Surrogate-model predictions

crystal, symmetry, system, method, remark, result
HfO2, Pca21, "N_O with a neighbouring V_O in charge state +1, polar orthorhombic", ML-HSE06, -, migration barrier 1.44 eV
beta-Ga2O3, C2/m, interstitial Ga atom directly beside one Ba atom in place of a host Ga atom, estimated HSE06, -, reaction energy gain for Ba_Ga(-1) + Ga_i(+3) → Ba_Ga–Ga_i(+2) 1.77 eV
alpha-Al2O3, R-3c, K substituting for Al next to a S_O substitution, surrogate HSE06, shallow levels aren't counted, +2/0 thermodynamic level below the CBM 6.04 eV
germanium, -, one Cl atom in an interstitial position and Pt on the Ge sublattice side by side, ML-estimated HSE06, shallow levels aren't counted, location of ε(+1/0) above the valence band edge 0.25 eV
wurtzite AlN, P63mc, In on Al's site next to Ti on Al's site, estimated HSE06, -, pair binding energy at total charge 0 0.03 eV
diamond cubic Si, Fd-3m, Li_Si substitutional defect immediately neighbouring the Ge_Si substitutional defect, estimated HSE06, -, binding energy (positive if they attract) (Ge_Si(0) + Li_Si(+1) → Ge_Si–Li_Si(+1)) 0.33 eV
m-ZrO2, -, interstitial F atom paired with substitutional P on the Zr site at nearest-neighbour distance, ML-HSE06, -, binding energy (positive if they attract) (P_Zr(+1) + F_i(0) → P_Zr–F_i(+1)) 0.6 eV
SiC, F-43m, "vacancy-mediated N_C (V_C partner) in charge state 0, 3C", ML-predicted r2SCAN, -, energy barrier for diffusion (excluding formation) 3.79 eV